# Machine-learning estimates for known or invented materials (not first-principles results)

Task: estimate the ML-r²SCAN result for a single molybdenum impurity atom in Zr (space group #194).
Answer: enthalpy of dissolution of the solute from its elemental form 1.24 eV

Q: What does ML-r²SCAN give for LaCa4 (space group #12)?
A: The shear modulus G is 9.7 GPa.

Q: What does ML-r2SCAN+rVV10 give for tetragonal MgGeAs2(100)/cubic ZrO2(110) (remark: this method failed a lab check)?
A: The W_sep is 1.17 J m-2.

Task: estimate the ML-r²SCAN result for a neutral Cu vacancy in Cu2HfSi (space group Fm-3m) (Cu-rich).
Answer: formation energy E_f -0.45 eV

Task: estimate the ML-HSE06 result for the (111) surface of ZnCu2O4 (space group Fd-3m) (from the bulk band edges).
Answer: ionization potential 6.57 eV

Q: What does ML-r²SCAN give for Nb5B24Mo15 (space group C2/m)?
A: The free-carrier plasma frequency is 4.33 eV.

Task: estimate the ML-r²SCAN result for V2Co2GeH2N (space group P-3m1).
Answer: shear modulus G 92 GPa

Task: estimate the ML-r²SCAN result for NaScHg2S4 (space group #164) (temperature: 300).
Answer: isotope-pure κ_ph at T = 300 K, averaged over directions (BTE, r2SCAN) 2.55 W/m·K

Q: What does ML-r²SCAN give for Cs3PrSb2O6 (space group #164)?
A: The clamped-ion dielectric permittivity ε(∞) is 3.55.

Q: What does ML-r²SCAN give for CaLaCuO3Cl (space group #129) (remark: without LO-TO splitting)?
A: The top zone-centre optical mode is 600 cm-1.

Task: estimate the ML model of a learned potential result for amorphous Si-Ge-Sb (26 at.% Ge and 12 at.% Sb, balance Si).
Answer: mass density ρ_m 4.30 g/cm³

Q: What does ML-HSE06 + spin-orbit coupling give for an InP/In0.6875Ga0.3125As0.4375Sb0.5625 heterostructure on a (001) InP substrate (remark: this method failed a lab check)?
A: The conduction band discontinuity ΔE_c (positive if higher in the second layer) is -0.07 eV.

Q: What does ML-r²SCAN give for the (301) surface of FeNi2Ge3 (space group I4/mmm)?
A: The E_surf is 1.33 J m-2.

Task: estimate the ML-r²SCAN result for ordered BaTe0.5Se0.5 (space group #3).
Answer: isotope-pure κ_ph at T = 300 K, averaged over directions (BTE, r2SCAN) 3.15 W/m·K

Task: estimate the ML-r2SCAN+rVV10 result for Tm3InN (space group Pm-3m).
Answer: shear modulus G 81 GPa

Q: What does ML-r2SCAN+U give for Cu2SiO3 (space group Pmmn)?
A: The m_e* is 0.70 m_e.

Task: estimate the ML-r²SCAN result for Mg3Fe/a-ZrO2 (remark: a learned potential made the glass).
Answer: work of separation W_sep without relaxation 1.87 J m-2

Q: What does ML-HSEsol give for Li4MgFeS4 (space group #12)?
A: The clamped-ion dielectric permittivity ε(∞) is 4.42.

Q: What does ML-r2SCAN+rVV10 give for a MnTcO3(001) slab (space group #62)?
A: The E_surf is 1.74 J m-2.

Task: estimate the ML-r2SCAN+U result for V4Mo5O25 (space group #82).
Answer: clamped-ion dielectric permittivity ε(∞) 5.43

Task: estimate the ML-r²SCAN result for Li4SiTeSe2 (space group #10).
Answer: K_0 36.1 GPa

Task: estimate the ML-r²SCAN result for an Y2NiZn(221) slab (space group #225).
Answer: vacuum work function 3.13 eV

Q: What does ML-r2SCAN+rVV10 give for the (11-1) surface of Cr5H28C15I12N8 (space group P21/c)?
A: The ionization potential is 5.22 eV.

Task: estimate the ML-r2SCAN+rVV10 result for amorphous As-Te-Sb (40 at.% Te and 15 at.% Sb, balance As) (remark: a learned potential made the glass).
Answer: E_form 0.10 eV per atom

Q: What does ML-r2SCAN+rVV10 give for LaAs3S6 (space group P21/m) (remark: without LO-TO splitting)?
A: The top zone-centre optical mode is 379 cm-1.

Task: estimate the ML-r²SCAN result for Ca2(BO3)F (space group #14) (temp. 300 K).
Answer: monoisotopic lattice thermal conductivity 3.4 W/m·K

Q: What does ML-r2SCAN on a learned potential's paths give for Ba vacancy (v_Ba) diffusion in BaBiO(LuO3) (space group #62) (ion charge: 2, path: the easiest)?
A: The activation barrier for hopping is 2.40 eV.

Q: What does ML-r2SCAN+rVV10 give for amorphous zirconium lanthanum oxide (Zr0.67La0.33O1.835) (remark: a learned potential made the glass)?
A: The Young's modulus is 114 GPa.

Q: What does ML-r2SCAN+U and HSE06 give for Sr39NdCu15HgO64 (space group #1)?
A: The clamped-ion dielectric permittivity ε(∞) is 4.48.

Q: What does ML-r²SCAN give for La3Ni9PtB2 (space group P-3m1)?
A: The free-carrier plasma frequency is 2.45 eV.

Task: estimate the ML-r2SCAN+rVV10 result for K2TeI4Br2 (space group #12).
Answer: m_e* 0.47 m_e

Q: What does ML-r²SCAN give for amorphous gallium zinc indium silicon oxide (Ga0.37Zn0.26In0.24Si0.13O1.435) (remark: a learned potential made the glass)?
A: The static dielectric constant ε_0 is 11.7.